A fitted model's guesses for real and hypothetical materials (not simulated directly).

| Compound | Theory | Remark | Estimated E_g (Tauc) [eV] |
|---|---|---|---|
| Ta-Bi-Ti-O glass (cation ratio Ta:Bi:Ti = 47:29:24) | ML-r2SCAN with HSE06's shift | a learned potential made the glass; this method failed a lab check | 4.05 |